# Output of a DFT surrogate for real and hypothetical materials (not simulated directly)

VTi₆Zn₅ [No. 65] was studied in ML-r2SCAN, where its interband ε2 (1 eV) equals 32.2. Within ML-r2SCAN, CaZn2Cu9 [R-3m] is found to have an interband ε2 (1 eV) of 38.5. Within ML-r2SCAN, TmAg₆P₅ [No. 65] is found to have an interband ε2 (1 eV) of 17.5. Na₈Y₈TeS [No. 189] was studied in ML-r2SCAN, where its interband ε2 (1 eV) equals 26.5. K₃In₄F₁₂ [No. 229] was studied in ML-r2SCAN, where its interband ε2 (1 eV) equals 0.259. Within ML-r2SCAN, La₂ZnCr₃P₄ [No. 115] is found to have an interband ε2 (1 eV) of 18.7. Within ML-r2SCAN, Hf₃AlN [No. 63] is found to have an interband ε2 (1 eV) of 18.5. Sr₂Pt₃CuC₄ [No. 115] was studied in ML-r2SCAN, where its interband ε2 (1 eV) equals 15.4. Within ML-r2SCAN, Zr3Fe4P4 [Pm] is found to have an interband ε2 (1 eV) of 34.4. Within ML-r2SCAN, CaNi3Se4 [Pm-3n] is found to have an interband ε2 (1 eV) of 19.0. Within ML-r2SCAN, YMg₅Al₄Ga₂Au₄ [No. 157] is found to have an interband ε2 (1 eV) of 28.8. TiMnB [No. 189] was studied in ML-r2SCAN, where its interband ε2 (1 eV) equals 30.3.